Please note that all values here are machine-learned estimates of the indicated method's results, not actual calculations or measurements. Some random noise has been added.

At the estimated r2SCAN meta-GGA level, the relaxed separation energy per unit area for an interface holding a sheet density of 1.3e15 H atoms per cm² between Ru (0001) and MgGa2O4 (001) (remark: not checked against measurements) is 0.08 J m⁻².
In estimated r2SCAN meta-GGA, the relaxed interfacial work of separation associated with Rh (111) on MgO (110) with an amount of F equivalent to 2/3 ML trapped beneath the film (remark: not checked against measurements) is 2.0 J m⁻².
The estimated r2SCAN+rVV10 number for the work of separation (relaxed separated slabs minus the joined interface, per unit area, with the impurity on its preferred side) of the Ni (111)/SnO2 (100) stack with 3.3e14 atoms/cm² of C between the layers (remark: this method failed a lab check: a work of adhesion's change between two substrates) is 1.6 J m⁻².
Checked the estimated r2SCAN meta-GGA film-substrate work of separation (including relaxation, with the impurity remaining on the surface where it is more stable) for an overlayer of Ag (001) on HfGeO4 (001) with 13.6 Cl atoms per square nanometre at the buried interface (remark: not checked against measurements) and got about 0.16 J m⁻².
For AlF3 (01-12) coated with W (110), with F at an areal density of 9.7 nm^-2 at the boundary (remark: this method failed a lab check: a work of adhesion's change between two substrates), the work of separation (relaxed separated slabs minus the joined interface, per unit area, with the impurity on its preferred side) expected from estimated r2SCAN+rVV10 is 1.0 J m⁻².
[estimated r2SCAN+rVV10] The relaxed separation energy per unit area for AgMg (110) on IrO2 (100) with 8.3 atoms of Si per square nanometre where the two meet (remark: this method has passed no lab check, and failed one on pairs that react) is 2.16 J m⁻².
We consider the CuAu (101)/TaSi2 (11-21) interface after the addition of S at 11.3 atoms per nm² (remark: this method has passed no lab check, and failed one on pairs that react), for which the estimated r2SCAN+rVV10 relaxed separation work is 0.8 J m⁻².
The estimated r2SCAN+rVV10 data give the interfacial work of separation for Sb (0001) in contact with CoSi2 (110) across an interface containing F at 0.43 monolayer coverage (remark: this method has passed no lab check, and failed one on pairs that react) as 1.0 J m⁻².
For the Cu (111)/Ti2N (111) boundary decorated with P impurities at 1.2e15 cm⁻² (remark: not checked against measurements), the work of separation (relaxed, with the impurity staying on whichever surface gives the lower energy) at the estimated r2SCAN meta-GGA level of theory is 1.4 J m⁻².
The short answer is that the estimated r2SCAN+rVV10 interfacial work of separation for TiN (001) in contact with TiSi (210) across an interface containing 3.1e14 atoms/cm² of Cl (remark: this method has passed no lab check, and failed one on pairs that react) is about 0.8 J m⁻².
The estimated r2SCAN meta-GGA number for the work of separation (relaxed, with the impurity staying on whichever surface gives the lower energy) of the Co (0001)/VB (111) interface with F at a dose of 7.2e14 cm^-2 (remark: not checked against measurements) is 1.32 J m⁻².
Entry for the Au (111)/zinc blende-type SiC (110) interface after the addition of Ti at an areal density of 7.5 nm^-2 (remark: this method failed its lab check): estimated r2SCAN+rVV10 relaxed separation energy per unit area = about 3.7 J m⁻².
For the separation energy per unit area (after relaxation, impurity kept on the side that minimizes the energy) of Au (001) on C-terminated WC (0001) with O at 10.3 atoms per nm² between them (remark: not checked against measurements), estimated r2SCAN meta-GGA yields 0.33 J m⁻².
Checked the estimated r2SCAN+rVV10 work of separation after relaxation for the Tl (0001)/Al-terminated AlB2 (0001) interface with 4.3 atoms of F per square nanometre (remark: this method has passed no lab check, and failed one on pairs that react) and got 0.85 J m⁻².
Question: For the Pd (001)/YTaO4 (010) stack with 11.2 O atoms per square nanometre between the layers (remark: not checked against measurements), what is the work of separation (relaxed separated slabs minus the joined interface, per unit area, with the impurity on its preferred side) in estimated r2SCAN meta-GGA? Answer: about 0.23 J m⁻².
Estimated r2SCAN meta-GGA puts the relaxed separation energy per unit area for the Cu (111)-on-La2SiO5 (100) interface carrying 0.17 ML of B (remark: not checked against measurements) at 0.9 J m⁻².
If you need the work of separation (relaxed separated slabs minus the joined interface, per unit area, with the impurity on its preferred side) for an overlayer of Pb (001) on NiSi (011) with Mn impurities at 1.1e15 cm⁻² at the buried interface (remark: not checked against measurements), estimated r2SCAN meta-GGA gives 1.68 J m⁻².
